The (Lu_Ge + Ge_Lu) defect complex in monoclinic Lu₂GeO₅ in P2₁/c, No. 14 (charge: 0) was studied in ML-DFT-r2SCAN, where its antisite pair formation energy (nearby sites) equals 3.6 eV.